Approximate values from a learned model for possibly hypothetical materials (not first-principles results)

B₂SeS₂ [I4₁md, no. 109] by ML-r²SCAN shifted to the HSE06 gap -> estimated onset above band gap 0.57 eV